Formula; Space group; Functional; Estimated band gap Eg [eV]
Lu2Y2C3; C2; ML-r2SCAN+rVV10; 0.46
Al2Cs6H6O9; P-1, no. 2; ML-r2SCAN meta-GGA; 4.29
Hg2Ag9Te16Se3; P2/c, no. 13; ML-r2SCAN+rVV10; 0.00
BiCu4Y4Sb3Se4; Pm, no. 6; ML-r2SCAN meta-GGA; 0.00
RhSr5Ge2; I4/mmm, no. 139; ML-DFT (PBEsol); 0.00
Sn2Zn3P4Te; Cmc2_1, no. 36; ML-r2SCAN+rVV10; 0.84
Ir5UNb6; Immm, no. 71; ML-r2SCAN meta-GGA; 0.00
Zr3Lu4O12; P1, no. 1; ML-r2SCAN meta-GGA; 4.70